| Compound | Symmetry | Theory | Remark | Estimated band gap [eV] |
|---|---|---|---|---|
| HfNb5AlSi | F-43m | ML-r2SCAN | - | 0.00 |
| ZnSi<sub>4</sub>S<sub>7</sub> | C2 | ML-r2SCAN | - | 2.40 |
| intermetallic YCu<sub>24</sub>Ni | Cmce | ML-r2SCAN | - | 0.00 |
| Ba6Sr4P5N15 | Cmce | ML-r2SCAN+rVV10 | - | 2.35 |
| Dy<sub>2</sub>O<sub>2</sub>IBr | P4mm | ML-r2SCAN+rVV10 | 4f levels left out | 4.03 |
| intermetallic Sc<sub>11</sub>In<sub>4</sub>Ga<sub>3</sub>Pd<sub>7</sub> | P6<sub>3</sub>mc | ML-r2SCAN | - | 0.00 |
| intermetallic Y<sub>2</sub>NiIn<sub>2</sub>Zn<sub>4</sub> | Cmmm | ML-r2SCAN+rVV10 | - | 0.00 |
| titanium vanadium tin hydride (TiV<sub>2</sub>SnH<sub>2</sub>) | P4<sub>2</sub>/mmc | ML-TASK | - | 0.00 |
| lead lithium oxide (Pb<sub>3</sub>LiO) | Cmcm | ML-r2SCAN | - | 0.00 |
| SrSe2 | C2/m | ML-r2SCAN+rVV10 | - | 0.79 |
| W2Ru5GaB2 | P4/mbm | ML-r2SCAN | - | 0.00 |
| intermetallic ZrSn | Fm-3m | ML-r2SCAN | - | 0.00 |
| intermetallic CoPd<sub>3</sub>Rh<sub>2</sub> | C2/m | ML-r2SCAN | - | 0.00 |
| cobalt vanadium oxide (Co<sub>3</sub>V<sub>6</sub>O<sub>20</sub>) | C222<sub>1</sub> | ML-r2SCAN+U | - | 1.04 |
| V<sub>3</sub>I<sub>3</sub>F<sub>23</sub> | P-1 | ML-r2SCAN+rVV10 | - | 0.75 |
| HoCr2B6 | Immm | ML-r2SCAN | 4f levels left out | 0.00 |
| intermetallic LaAlBi | C2/m | ML-r2SCAN+rVV10 | - | 0.00 |
| calcium lanthanum phosphide (CaLa<sub>2</sub>P<sub>2</sub>) | P4/mbm | ML-r2SCAN+rVV10 | - | 0.00 |
| SrRh3Sb2 | Imma | ML-r2SCAN | - | 0.00 |
| FeTeO<sub>3</sub> | Pnma | ML-r2SCANh | - | 2.64 |
| sodium copper telluride (Na<sub>3</sub>Cu<sub>5</sub>Te<sub>5</sub>) | Imm2 | ML-r2SCAN+rVV10 | - | 0.00 |
| Ba<sub>4</sub>GeBiTe<sub>3</sub>N<sub>3</sub> | P4/nmm | ML-r2SCAN+rVV10 | - | 0.45 |
| iridium copper germanide (Ir<sub>2</sub>Cu<sub>3</sub>Ge<sub>2</sub>) | Ibam | ML-r2SCAN | - | 0.00 |
| MgPt3Ga5 | C2/c | ML-r2SCAN | - | 0.00 |